Rough figures, taken from calculations and perturbed at random

## TiO2 (space group P42/mnm), interstitial cobalt diffusion, rutile, charge +3
approximate HSE06 results
remark: 1 of the search's elastic bands or relaxations gave no result, which could hide a lower path; The test that the top is a first-order saddle didn't settle; At the highest saddle the closed shell isn't the lowest electronic state; If the spin changes on the way, to 2 unpaired electrons, the barrier in r2SCAN could be as low as 1.09 eV; If the spin changes on the way, to 2 unpaired electrons, the barrier in HSE06 could be as low as 0.88 eV; If the spin changes on the way, to 4 unpaired electrons, the barrier in r2SCAN in the smaller cell could be as low as 1.37 eV
migration energy (along [0 0 1]): 2.05 eV

## bulk hexagonal BN, Ar_int with charge 0
approximate HSE06 results
activation energy for migration (within the (0 0 1) plane): 0.26 eV

## ZrO2 (space group P21/c), vacancy-mediated N diffusion, monoclinic, on O's site, paired with a vacancy of O, charge +1
approximate r2SCAN results
kinetic barrier to long-range diffusion (within the (1 0 0) plane): 2.16 eV

## rhombohedral LiTaO3, S_i^-2
approximate HSE06 results
remark: In r2SCAN a form with the displaced host atom further from the guest, or the host further rearranged, lies up to 0.3 eV below the lowest compact form; The lowest form's or the saddle's largest moves, in the smaller cell and then in HSE06, add up to over 0.8 Å, so HSE06's value is less sure
migration barrier (along [1 -1 -1]): 0.39 eV